Estimated by a model fitted to DFT

## cubic TiW(111) [bcc (111)] on a rhombohedral LaCuO₃(011̄2) substrate
estimated r2SCAN+rVV10 results
interface separation energy: 8.18 J m-2

## cubic SrMnO₃(111) on a hexagonal LiO(0001) substrate
estimated r2SCAN+rVV10 results
interface separation energy: 1.74 J m-2

## fcc Pt(111) on a fcc Pb(111) substrate
estimated r2SCAN+rVV10 results
interface separation energy: 2.97 J m-2

## hexagonal YCu₅(101̄0) on a hexagonal TaSi₂(0001) substrate
estimated r2SCAN+rVV10 results
interface separation energy: 3.5 J m-2

## cubic SrF₂(110) on a double perovskite Ca₃WO₆(010) substrate
estimated r2SCAN+rVV10 results
interface separation energy: 0.95 J m-2

## cubic V₃Sb(110) on a cubic PbSe(110) substrate
estimated r2SCAN+rVV10 results
remark: this method failed a lab check: work of separation
interface separation energy: 2.72 J m-2

## Pm-3m TmMg(110) on P63/mmc Nb2GaC(10-10)
estimated r2SCAN+rVV10 results
interface separation energy: 2.36 J m-2

## K(110) on Zr-terminated SrZrO₃(010)
estimated r2SCAN+rVV10 results
remark: this method failed a lab check: a work of adhesion's change between two substrates
work of interfacial separation per unit area: 0.64 J m-2

## SiO₂(100) [P4₁2₁2] on a tetragonal Pr₂O₂Te(101) substrate
estimated r2SCAN+rVV10 results
interface separation energy: 2.02 J m-2

## rhombohedral KPrO₂(101̄4) on a trigonal ZrS₂(0001) substrate
estimated r2SCAN+rVV10 results
interface separation energy: 0.67 J m-2

## P6/mmm TiB2(0001) on P21/c La2Si2O7(001)
estimated r2SCAN+rVV10 results
remark: this method failed a lab check: work of separation
interface separation energy: 1.85 J m-2

## rock-salt PaAs(100) on a cubic RuAl(100) substrate
estimated r2SCAN+rVV10 results
interface separation energy: 5.7 J m-2

## I4/mmm Pa(101) on R-3c Zr3O(11-23)
estimated r2SCAN+rVV10 results
interface separation energy: 3.64 J m-2

## rock-salt ThP(100) on a cubic ScPt₃(111) substrate
estimated r2SCAN+rVV10 results
interface separation energy: 2.79 J m-2

## hexagonal NbB₂(112̄0) on a tetragonal TaO₂(100) substrate
estimated r2SCAN+rVV10 results
interface separation energy: 1.69 J m-2

## bcc Cs(111) on a rhombohedral Ga₂O₃(0001) substrate
estimated r2SCAN+rVV10 results
remark: this method failed a lab check: work of separation
interface separation energy: 1.41 J m-2

## Ibam Ti6Ge5(010) on Im-3m Mo(110)
estimated r2SCAN+rVV10 results
interface separation energy: 4.36 J m-2

## C15 MgCu₂(110) on a monoclinic Ba₃As₁₄(010) substrate
estimated r2SCAN+rVV10 results
remark: this method failed a lab check: work of separation
interface separation energy: 1.61 J m-2

## L12 ScRh₃(100) on a chalcopyrite MgGeAs₂(001) substrate
estimated r2SCAN+rVV10 results
remark: this method failed a lab check: work of separation
interface separation energy: 3.28 J m-2

## cubic Rb₂O(111) on a monoclinic Y₂SiO₅(111̄) substrate
estimated r2SCAN+rVV10 results
interface separation energy: 1.36 J m-2

## Co(0001) on TiSi(001) (FeB structure)
estimated r2SCAN+rVV10 results
remark: this method has passed no lab check, and failed one on pairs that react
work of interfacial separation per unit area: 3.5 J m-2

## cubic ScPd₃(100) on a cubic CuCl(110) substrate
estimated r2SCAN+rVV10 results
remark: this method failed a lab check: work of separation
interface separation energy: 1.75 J m-2

## P4/nmm AgLaOS(102) on P-3m1 CaMg2Sb2(0001)
estimated r2SCAN+rVV10 results
interface separation energy: 1.11 J m-2

## orthorhombic Cu₂GeTe₃(010) on a cubic LaSn₃(110) substrate
estimated r2SCAN+rVV10 results
interface separation energy: 1.03 J m-2